formula	symmetry	case	theory	remark	result
Sc2Ga3Si	Pmm2	(111) surface	ML-RPBE	-	adsorption energy of O by RPBE -1.29 eV
CdSnF$_6$	R3, no. 146	-	ML-r²SCAN+rVV10	-	shear modulus 16.1 GPa
Ca$_2$MnAs$_2$	Cmc2$_1$, no. 36	-	ML-r²SCAN	-	mean electron effective mass 0.60 electron masses
LiGaCl$_4$	C2/m, no. 12	-	ML-r²SCAN+rVV10	-	hole mass 3.3 m_e
Zn$_5$As$_6$P$_2$Se$_{11}$	P23, no. 195	-	an ML model of an optimally tuned hybrid with spin-orbit coupling	-	estimated band gap 2.55 eV
La0.5Y0.5Sc0.25In0.75O3/SrHf0.5Sn0.5O3 on GdScO3(001)	-	-	an ML model of a dielectric-dependent hybrid + SOC	this method failed a lab check	electron barrier from the first layer into the second 0.64 eV
amorphous Si55Al26Zn19 oxide	-	-	ML-r²SCAN	a learned potential made the glass	formation energy -2.81 eV/atom
1L GeS/Ir(111)	-	-	ML-r²SCAN+rVV10	-	unrelaxed work of separation 2.16 J/m²
NdSc$_{12}$	I4/mmm, no. 139	-	ML-r²SCAN	-	bulk modulus 51.6 GPa
NpMoO$_4$	Cmmm, no. 65	(201) face	ML-r²SCAN	-	surface energy 1.20 J/m²
Pd$_{12}$CuSn$_3$	P4/mmm, no. 123	-	ML-GGA-PBEsol	-	resistivity at 300 K 32.3 μΩ cm
ScVNbO6	P42nm	-	ML-r²SCAN+U	-	shear modulus 103 GPa
CaSe(100) [Fm$\bar{3}$m] covered by BaHfN$_2$(001) [P4/nmm]	-	-	ML-r²SCAN+rVV10	this method failed a lab check	work of separation 0.62 J/m²
ZrTi$_2$N$_4$	C2/c, no. 15	-	ML-r²SCAN	-	static dielectric constant 130
SrYMgFeO$_6$	Pc, no. 7	-	ML-HSE	-	electronic permittivity 5.41
Cu4ZrSe4	P-43m	-	ML-r²SCAN	-	mean electron effective mass 0.46 electron masses